Rough figures, taken from calculations and perturbed at random

When tin replacing a hafnium atom paired with interstitial fluorine in monoclinic HfO2 (space group P21/c) is calculated with approximate HSE06 (remark: Sn_Hf–F_i can rearrange into a lower defect), the transition level below conduction band (0/-1) is 4.39 eV.

When the O vacancy immediately neighbouring N on the O sublattice in α-Al2O3 is calculated with approximate HSE06, the 0/-1 level below the conduction band minimum is 4 eV.